LaNi3 on Ga2AsSb(001) by ML-r2SCAN with HSE06 band edges (remark: this method failed a lab check) => Schottky barrier to the conduction band -0.19 eV
YGe on top of InP (110) by ML-r2SCAN with HSE06 band edges (remark: this method failed a lab check) => Schottky barrier to the conduction band 0.17 eV
TiSi2 on top of O-terminated diamond (001) by ML-r2SCAN with HSE06 band edges (remark: this method failed a lab check) => Schottky barrier to the conduction band 3.09 eV
Ca3Au on InP(110) by ML-r2SCAN with HSE06 band edges (remark: this method failed a lab check) => Schottky barrier to the conduction band 0.09 eV
TiTe on top of Si (110) by ML-r2SCAN with HSE06 band edges (remark: this method failed a lab check) => Schottky barrier to the conduction band 0.37 eV
Mg5Ga2 on top of GaAs (001) by ML-r2SCAN with HSE06 band edges (remark: this method failed a lab check) => Schottky barrier to the conduction band 0.51 eV
Pd5B2 on top of AlN (0001) by ML-r2SCAN with HSE06 band edges (remark: this method failed a lab check) => Schottky barrier to the conduction band 2.86 eV
HfZn2 on top of H-terminated diamond (110) by ML-r2SCAN with HSE06 band edges (remark: this method failed a lab check) => Schottky barrier to the conduction band 4.91 eV
HfH2 on top of AlGaN2 (0001) by ML-r2SCAN with HSE06 band edges (remark: this method failed a lab check) => Schottky barrier to the conduction band 1.18 eV
TiPdGe on β-Ga2O3(001) by ML-r2SCAN with HSE06 band edges (remark: this method failed a lab check) => Schottky barrier to the conduction band 0.06 eV
Ni3B on top of CdSe (000-1) by ML-r2SCAN with HSE06 band edges (remark: this method failed a lab check) => Schottky barrier to the conduction band 0.12 eV
MgIr2 on top of Si (001) by ML-r2SCAN with HSE06 band edges (remark: this method failed a lab check) => Schottky barrier to the conduction band 0.58 eV
Pt3Si on top of ZnTe (001) by ML-r2SCAN with HSE06 band edges (remark: this method failed a lab check) => Schottky barrier to the conduction band 1.31 eV
NbGa3 on GaN(10-10) by ML-r2SCAN with HSE06 band edges (remark: this method failed a lab check) => Schottky barrier to the conduction band 0.80 eV
Zr5Pb3 on top of AlN (10-10) by ML-r2SCAN with HSE06 band edges (remark: this method failed a lab check) => Schottky barrier to the conduction band 2.36 eV
NbRh on top of CdSe (0001) by ML-r2SCAN with HSE06 band edges (remark: this method failed a lab check) => Schottky barrier to the conduction band -0.34 eV
ZrB2 on top of β-Ga2O3 (010) by ML-r2SCAN with HSE06 band edges (remark: this method failed a lab check) => Schottky barrier to the conduction band 0.35 eV
PdH on top of InGaP2 (001) by ML-r2SCAN with HSE06 band edges (remark: this method failed a lab check) => Schottky barrier to the conduction band 0.88 eV
TaPt3 on Si(111), with segregated W by ML-r2SCAN with HSE06 band edges (remark: this method failed a lab check) => Schottky barrier to the conduction band 0.68 eV
V3Ir on top of CdSe (0001) by ML-r2SCAN with HSE06 band edges (remark: this method failed a lab check) => Schottky barrier to the conduction band -0.45 eV
YSi on top of Ge (111) by ML-r2SCAN with HSE06 band edges (remark: this method failed a lab check) => Schottky barrier to the conduction band 0.47 eV
Pd3P on top of c-BN (001) by ML-r2SCAN with HSE06 band edges (remark: this method failed a lab check) => Schottky barrier to the conduction band 3.39 eV
TiCu on top of diamond (110) by ML-r2SCAN with HSE06 band edges (remark: this method failed a lab check) => Schottky barrier to the conduction band 4.34 eV
YZn12 on top of InGaAs2 (001) by ML-r2SCAN with HSE06 band edges (remark: this method failed a lab check) => Schottky barrier to the conduction band -0.19 eV